Surrogate-model predictions

Compound, Space group, Case, Method, Migration barrier [eV]
CdTe, F-43m, "Mn migration by the interstitial mechanism, zinc-blende, charge +1", surrogate r2SCAN, 0.43
LaAlO3, R-3c, "Re migration by the interstitial mechanism, rhombohedral, charge +1", ML-predicted r2SCAN, 1.78
elemental silicon (Si), "Fd-3m, cubic", "migration of the Zn interstitial, diamond-cubic, singly positive", ML-estimated r2SCAN, 0.44
SiC, F-43m, "Nb migration by the vacancy mechanism, 3C, on Si's site, paired with a vacancy of Si, charge +1", ML-predicted r2SCAN, 5.67
Sc2O3, Ia-3, "Pd migration by the interstitial mechanism, bixbyite, charge 0", estimated HSE06, 1
hafnium(IV) silicate (HfSiO4), "I41/amd, tetragonal", "migration of the Nb interstitial, zircon-type, net charge +5", ML-HSE06, 1.26
calcium difluoride (CaF2), "Fm-3m, cubic", "migration of the N interstitial, fluorite-type, triply positive", estimated HSE06, 1.01
zinc monoxide (ZnO), "P63mc, hexagonal", "V_O-mediated As_O diffusion, wurtzite, singly negative", estimated r2SCAN, 2.81
indium gallium zinc oxide (InGaZnO4), "P2/m, monoclinic", "migration of the vanadium interstitial, ordered crystalline, doubly positive", ML-predicted HSE06, 1.16
magnesium monoxide (MgO), "Fm-3m, cubic", "migration of the Pd interstitial, rock-salt, singly positive", ML-predicted HSE06, 0.46
ZrO2, P42/nmc, "Cl migration by the vacancy mechanism, tetragonal, on O's site, paired with a vacancy of O, charge +3", ML-predicted r2SCAN, 1.24
yttrium(III) fluoride (YF3), "Pnma, orthorhombic", "migration of the Te interstitial, orthorhombic, net charge +6", ML-r2SCAN, 2.7
NiSi2, Fm-3m, "Ge migration by the vacancy mechanism, fluorite-type, on Si's site, paired with a vacancy of Si", ML-predicted r2SCAN, 1.61
aluminium arsenide (AlAs), "F-43m, cubic", "migration of the W interstitial, zinc-blende, singly positive", ML-r2SCAN, 1.64
TiO2, P42/mnm, "Ni migration by the interstitial mechanism, rutile, charge +4", ML-estimated r2SCAN, 1.85
nickel monosilicide (NiSi), "Pnma, orthorhombic", "V_Si-mediated Cu_Si diffusion, orthorhombic", surrogate r2SCAN, 1.71
BeO, P63mc, "Hf migration by the interstitial mechanism, wurtzite, charge +4", ML-predicted HSE06, 2.7
Si3N4, P63/m, "Cd migration by the interstitial mechanism, β-phase, charge +2", ML-r2SCAN, 0.05
diindium trioxide (In2O3), "Ia-3, cubic", "V_In-mediated Re_In diffusion, bixbyite, singly positive", ML-r2SCAN, 3.09
hafnium(IV) oxide (HfO2), "P21/c, monoclinic", "migration of the Pd interstitial, monoclinic, doubly positive", ML-predicted r2SCAN, 3.66
boron nitride (BN), "P63/mmc, hexagonal", "migration of the Cd interstitial, hexagonal, doubly positive", surrogate HSE06, 0.32
tin(IV) oxide (SnO2), "P42/mnm, tetragonal", "migration of the Fe interstitial, rutile, net charge +4", ML-r2SCAN, 1.27
Y3Al5O12, Ia-3d, "Cl migration by the vacancy mechanism, garnet, on O's site, paired with a vacancy of O, charge +1", ML-estimated r2SCAN, 3.59
tantalum(IV) carbide (TaC), "Fm-3m, cubic", "V_Ta-mediated Si_Ta diffusion, rock-salt", surrogate r2SCAN, 4.53